Hf3Si2(100) (P4/mbm)/YPt2(110) (Fd-3m) interface
functional: ML-r²SCAN+rVV10
remark: this method failed a lab check
ideal work of separation: 4.09 J/m^2

ZrSe3(001) (P2_1/m)/FeP2(010) (Pnnm) interface
functional: ML-r²SCAN+rVV10
remark: this method failed a lab check
ideal work of separation: 0.38 J/m^2

Fm-3m Pt(100) on P4mm BaTiO3(110), fit 2
functional: ML-r²SCAN+rVV10
remark: this method failed a lab check
ideal work of separation: 1.38 J/m^2

Cu6Sn5(100) (C2/c)/TiC(100) (Fm-3m) interface
functional: ML-r²SCAN+rVV10
remark: this method failed a lab check
ideal work of separation: 1.81 J/m^2